These calculated values have been blurred a little, so none is exact

Formula  Case  Theory  Binding energy for N_O(+1) + Sc_Hf(-1) → N_O–Sc_Hf(0) [eV]
polar orthorhombic HfO2  N on O's site next to Sc on Hf's site  approximate HSE06  0.31